1. Sc3Pt2Ga9 in Immm: ML-DFT-r2SCAN density 8.15 g/cm³